Rough figures, taken from calculations and perturbed at random

GaN, Al_Ga-Be_Ga by approximate HSE06 => acceptor ionization energy (-/0) 0.95 eV
ferroelectric orthorhombic HfO₂, N_O-V_O by approximate HSE06 (remark: the host may rearrange around N_O–v_O(+7); N_O–v_O(+7) may not be converged; the host may rearrange around N_O(+7); N_O(+7) may not be converged; a level of N_O–v_O may be missing) => association energy for Fermi level at the host's own trapped hole's level (positive if bound) -1.01 eV
beta-SiC, V_Si-Hᵢ by approximate HSE06 (remark: v_Si–H_i(+1) can rearrange into a lower defect; v_Si–H_i can rearrange into a lower defect) => ε(0/+) − Ev -0.2 eV
β-Ga₂O₃ (#12), Cl_O-Ti_Ga by approximate HSE06 => association energy for Cl_O[+] + Ti_Ga[0] -> (Cl_O–Ti_Ga)[+] (positive if bound) -0.26 eV
monoclinic ZrO2 (P21/c), vacancy of O next to a vacancy of Zr by approximate HSE06 (remark: v_Zr can rearrange into a lower defect) => association energy for V_O[2+] + V_Zr[4-] -> (V_O–V_Zr)[2-] (positive if bound) 2.74 eV
HfZrO₄ (#7), Ta_Hf-Hᵢ, modeled as an ordered alloy by approximate HSE06 => association energy for EF at midgap (positive if bound) 0.28 eV
α-Al2O3 (R-3c), F on O's site next to Ga on Al's site by approximate HSE06 => association energy for neutral pair from neutral constituents (positive if bound) 1.57 eV